Machine-learning estimates, not calculations

crystal; symmetry; system; functional; remark; result
baddeleyite-type HfO2; -; Ba incorporated on the Hf sublattice complexed with a native O interstitial; ML-HSE06; -; binding energy (positive if they attract) (Fermi level at the host's own trapped hole's level) 0.13 eV
alpha-Al2O3; -; Ge incorporated on the Al sublattice complexed with P incorporated on the O sublattice; ML-estimated HSE06; shallow levels aren't counted; transition level above valence band (+3/+2) 1.53 eV
diamond cubic Si; Fd-3m, No. 227; interstitial O atom complexed with an interstitial O atom; ML-HSE06; -; binding energy (positive if they attract) (O_i(0) + O_i(0) → O_i–O_i(0)) 0.64 eV
wurtzite GaN; -; Mo incorporated on the Ga sublattice complexed with Y incorporated on the Ga sublattice; ML-predicted HSE06; shallow levels aren't counted; transition level above valence band (+1/0) 2.52 eV
4H-SiC; P63mc; Be on Si's site next to Sr on C's site; ML-estimated HSE06; shallow levels aren't counted; transition level above valence band (+4/+3) 0.02 eV
tetragonal ZrO2; P42/nmc, No. 137; diffusion of interstitial Pd, +1 charge state; ML-predicted r2SCAN; -; migration barrier 1.71 eV
diamond (C); -; Zn–vacancy pair; estimated HSE06; shallow levels aren't counted; transition level above valence band (-2/-3) 4.41 eV
zinc-blende SiGe; F-43m; Na on Si's site next to interstitial H, an ordered alloy; ML-estimated HSE06; -; binding energy (positive if they attract) (Fermi level at the valence band's top) 1.01 eV
alpha-quartz SiO2; P3221; vacancy of O next to interstitial Li; estimated HSE06; -; binding energy (positive if they attract) (between neutral defects) 1.42 eV
β-Ga2O3; C2/m; Fe on Ga's site next to Si on O's site; ML-predicted HSE06; shallow levels aren't counted; transition level above valence band (+1/0) 2.63 eV
HfZrO4; Pc, No. 7; W incorporated on the Zr sublattice complexed with a missing Zr atom, an ordered alloy; ML-predicted HSE06; -; binding energy (positive if they attract) (between neutral defects) 4.26 eV
wurtzite ZnO; P63mc, No. 186; Li incorporated on the Zn sublattice complexed with Sb incorporated on the Zn sublattice; ML-estimated HSE06; -; binding energy (positive if they attract) (between neutral defects) 3.03 eV